Rough figures, taken from calculations and perturbed at random

When Cu interstitial migration in monoclinic zirconia (P21/c) (1+ charge state) is calculated with approximate r2SCAN, the migration barrier (within the (1 0 0) plane) is 2.07 eV. We ran approximate r2SCAN on Pd interstitial migration in rhombohedral lanthanum aluminate (R-3c) (neutral charge state) and found that its migration barrier (in all three dimensions) is 0.87 eV. We ran approximate r2SCAN on Co interstitial migration in wurtzite aluminum nitride (P63mc) (neutral charge state, unpaired electrons: 1) (remark: The lowest form's or the saddle's largest moves, in the smaller cell and then in HSE06, add up to over 0.8 Å, so HSE06's value is less sure) and found that its migration barrier (within the (0 0 1) plane) is 0.74 eV. We ran approximate r2SCAN on B migration by the vacancy mechanism in GaSb (F-43m) (zinc-blende, on Ga's site, paired with a vacancy of Ga, charge -3) and found that its migration barrier (in all three dimensions) is 2.47 eV. We ran approximate r2SCAN on Au interstitial migration in ordered zinc-blende In0.5Ga0.5As (P-4m2) (1+ charge state) and found that its migration barrier (within the (0 0 1) plane) is 0.55 eV. We ran approximate HSE06 on Cu interstitial migration in fluorite-type calcium fluoride (Fm-3m) (1+ charge state) and found that its migration barrier (in all three dimensions) is 1.5 eV. When Zr migration by the interstitial mechanism in SiC (P63mc) (4H, charge +4) is calculated with approximate r2SCAN, the migration barrier (within the (0 0 1) plane) is 1.86 eV. When C interstitial migration in fcc iridium (Fm-3m) is calculated with approximate r2SCAN, the migration barrier (in all three dimensions) is 1.43 eV. When Sn interstitial migration in zinc-blende aluminum arsenide (F-43m) (neutral charge state) is calculated with approximate r2SCAN, the migration barrier (in all three dimensions) is 1 eV. When H interstitial migration in diamond-cubic silicon (Fd-3m) (1+ charge state) is calculated with approximate r2SCAN, the migration barrier (in all three dimensions) is 0.28 eV. When C interstitial migration in rock-salt zirconium nitride (Fm-3m) is calculated with approximate r2SCAN, the migration barrier (in all three dimensions) is 2.2 eV. When Pd interstitial migration in zinc-blende boron nitride (F-43m) (neutral charge state) is calculated with approximate HSE06, the migration barrier (in all three dimensions) is 2.05 eV. When Al interstitial migration in β-gallium oxide (C2/m) (3+ charge state) is calculated with approximate HSE06, the migration barrier (along [0 0 1]) is 0.86 eV. When Zn-vacancy-assisted migration of Zn-site Cu in zinc-blende ZnS (F-43m) (2- charge state, unpaired electrons: 1) is calculated with approximate r2SCAN, the migration barrier (in all three dimensions) is 1.01 eV. When Ge migration by the interstitial mechanism in Sc2O3 (Ia-3) (bixbyite, charge +4) is calculated with approximate r2SCAN, the migration barrier (in all three dimensions) is 1.69 eV. When Ca migration by the interstitial mechanism in In2O3 (Ia-3) (bixbyite, charge +2) is calculated with approximate r2SCAN, the migration barrier (in all three dimensions) is 1.67 eV.